- glassy Nb17As43Te40: ML-r²SCAN+rVV10 (remark: a learned potential made the glass) formation energy E_f -0.10 eV per atom
- (331)-oriented L21 Ni2FeGa surface: ML-r²SCAN E_vac − EF 4.52 eV